# Machine-learning estimates for real and hypothetical materials (not simulated directly)

Task: estimate the ML-r2SCAN result for Ni2Hf2Si3 in Cmcm, orthorhombic.
Answer: square root of the mean-square Fermi velocity 3.00 ×10⁵ m/s

Task: estimate the ML-r2SCAN result for Al2ZnMg6 in P-62m, hexagonal.
Answer: square root of the mean-square Fermi velocity 9.2 ×10⁵ m/s

Task: estimate the ML-r2SCAN result for Sc11Si7Ni14Sn in P21/m.
Answer: square root of the mean-square Fermi velocity 2.52 ×10⁵ m/s

Q: What does ML-r2SCAN give for Al6Ru2Y3 in Im-3m, cubic?
A: The square root of the mean-square Fermi velocity is 2.79 ×10⁵ m/s.

Q: What does ML-r2SCAN give for Ga3AgMg4 in Pmma, orthorhombic?
A: The square root of the mean-square Fermi velocity is 10.9 ×10⁵ m/s.

Task: estimate the ML-r2SCAN result for Sc2TiGe4 in Immm, orthorhombic.
Answer: square root of the mean-square Fermi velocity 3.93 ×10⁵ m/s

Q: What does ML-r2SCAN give for VTi5P6 in C2/m, monoclinic?
A: The square root of the mean-square Fermi velocity is 3.13 ×10⁵ m/s.

Q: What does ML-r2SCAN give for BiAu4Ca3 in R-3m, rhombohedral?
A: The square root of the mean-square Fermi velocity is 5.59 ×10⁵ m/s.

Q: What does ML-r2SCAN+rVV10 give for In2NiLi in Fm-3m, cubic?
A: The square root of the mean-square Fermi velocity is 10.1 ×10⁵ m/s.

Task: estimate the ML-r2SCAN+rVV10 result for Au4CaBa2Te3 in P-4m2, tetragonal.
Answer: square root of the mean-square Fermi velocity 4.90 ×10⁵ m/s

Task: estimate the ML-r2SCAN result for FeV5C6 in C2/m, monoclinic.
Answer: square root of the mean-square Fermi velocity 2.78 ×10⁵ m/s

Q: What does ML-r2SCAN give for Cr2Mn4Hf3Si9 in P-3m1, trigonal?
A: The square root of the mean-square Fermi velocity is 1.89 ×10⁵ m/s.

Q: What does ML-r2SCAN give for SnGa2Mg in P4mm, tetragonal?
A: The square root of the mean-square Fermi velocity is 13.1 ×10⁵ m/s.

Q: What does ML-r2SCAN give for Ti25Sr24N26 in P63mc, hexagonal?
A: The square root of the mean-square Fermi velocity is 1.85 ×10⁵ m/s.

Task: estimate the ML-r2SCAN result for SnAg4Zn5 in P4/mmm, tetragonal.
Answer: square root of the mean-square Fermi velocity 12.0 ×10⁵ m/s

Task: estimate the ML-r2SCAN result for PdCu2La5 in I4/mcm, tetragonal.
Answer: square root of the mean-square Fermi velocity 2.31 ×10⁵ m/s

Q: What does ML-r2SCAN give for In2ZnCa3 in Pm-3m, cubic?
A: The square root of the mean-square Fermi velocity is 8.7 ×10⁵ m/s.

Q: What does ML-r2SCAN give for Al4Zn2Ge3P3 in P2/c?
A: The square root of the mean-square Fermi velocity is 6.48 ×10⁵ m/s.

Q: What does ML-r2SCAN give for IrCu2GaSc7Lu9 in P4/mmm, tetragonal?
A: The square root of the mean-square Fermi velocity is 2.02 ×10⁵ m/s.

Q: What does ML-r2SCAN give for ScIrSb2 in Cm?
A: The square root of the mean-square Fermi velocity is 5.48 ×10⁵ m/s.

Q: What does ML-r2SCAN give for La2Y2AlInFe6 in P63/mmc?
A: The square root of the mean-square Fermi velocity is 1.95 ×10⁵ m/s.

Q: What does ML-r2SCAN give for Ni3Ag4Pd2Rh6 in R3m?
A: The square root of the mean-square Fermi velocity is 4.18 ×10⁵ m/s.

Q: What does ML-r2SCAN give for Cu23Al6Lu6Tb3 in Pmn21, orthorhombic?
A: The square root of the mean-square Fermi velocity is 3.74 ×10⁵ m/s.

Task: estimate the ML-r2SCAN result for ZrSc6O12 in R-3, rhombohedral.
Answer: square root of the mean-square Fermi velocity 0.96 ×10⁵ m/s